Approximate values: calculated results with some random noise added.

With the approximate HSE functional, the Eb (energy released on pairing) for neutral pair from neutral constituents for a gallium–indium defect pair (Ga_Ge–In_Ge) in diamond-cubic Ge (Fd-3m) works out to -0.71 eV.
The transition level ε(+1/0) measured down from the CBM obtained with approximate HSE for a fluorine–phosphorus defect pair (F_C–P_Si) in 4H-SiC is about 0.0 eV.
The entry for a tantalum–vacancy defect pair (Ta_Sn–v_Sn) in rutile SnO2 (remark: the host may rearrange around Ta_Sn–v_Sn(0); Ta_Sn–v_Sn can rearrange into a lower defect) records the approximate HSE transition level ε(0/-2) measured from the VBM as about 1.82 eV.
Next is a chlorine–rhenium defect pair (Cl_S–Re_Mo) in molybdenite (MoS2) (P6_3/mmc) (remark: the donor level of Re_Mo is probably too deep), where approximate r²SCAN puts the Eb (energy released on pairing) for (Cl_S–Re_Mo)× formed from Cl_S× + Re_Mo× at 0.4 eV.
Note on a sulfur–sulfur defect pair (S_N–S_N) in wurtzite GaN: Eb (energy released on pairing) for neutral pair from neutral constituents with approximate HSE is -0.8 eV.
The approximate HSE value of the Eb (energy released on pairing) for neutral pair from neutral constituents for a gallium–lithium defect pair (Ga_Al–Li_Al) in wurtzite AlN (P6_3mc) is -0.11 eV.
Next is a fluorine–hydrogen defect pair (F_O–H_i) in ordered Hf0.5Zr0.5O2 (Pc, chemically ordered alloy), where approximate HSE puts the transition level ε(0/-2) measured from the VBM at 5.35 eV.
The transition level ε(0/-1) measured from the VBM for a boron–silicon defect pair (B_C–Si_C) in 4H-SiC, according to approximate r²SCAN, is 1.4 eV.
The predicted partitioning energy (bulk In0.5Ga0.5P minus bulk GaAs) for Sb replacing As or P at the interface of In0.5Ga0.5P grown on GaAs(001) (1.56×10¹⁴ cm⁻²), using approximate HSE, is about 0.12 eV.
With approximate HSE, the Eb (energy released on pairing) for neutral pair from neutral constituents for C on As's site next to C on As's site in cubic BAs (F-43m) is about 0.00 eV.
This section concerns Zr vacancy in HfZrO4 (Pc, an ordered alloy) (remark: v_Zr can rearrange into a lower defect), whose metastable transition level ε(-2/-3) measured from the VBM in approximate r²SCAN is 1.3 eV.
As for an IrO2(101) contact to Ba2ZnO3(001) (remark: this method failed a lab check: a barrier's change between two metals on one substrate), the Schottky barrier to the valence band with approximate r2SCAN+rVV10 with HSE06 band edges comes out at about 1.91 eV.
With the approximate HSE functional, the partition energy ΔE_part (Si0.75Ge0.25 − Si) for As replacing Ge or Si at the interface between Si0.75Ge0.25 and the Si(110) substrate (1.19×10¹⁴ cm⁻²) (remark: the alloy is an ordered stand-in) works out to 0.01 eV.
When a FeCo(110) contact to MoSe2(0001) (remark: this method failed a lab check: a barrier's change between two metals on one substrate) is treated with approximate r2SCAN+rVV10 with HSE06 band edges, the Schottky barrier to the conduction band is 0.82 eV.
Property: Q (diffusion); system: vacancy-assisted diffusion of substitutional tin on nickel sites in fcc Ni; approximate r²SCAN value: about 2.7 eV.
As for N migration by the vacancy mechanism in BeO (P63mc, wurtzite, on O's site, paired with a vacancy of O, charge +1), the upper bound on the 3D migration barrier with approximate r²SCAN comes out at about 2.64 eV.
[approximate r²SCAN] The upper bound on the 3D migration barrier for interstitial antimony diffusion in rhombohedral YOF (charge state -1) (remark: In r2SCAN the search met a form with two or more host atoms on other elements' sites, 1.8 eV under the path's top) is about 2.0 eV.
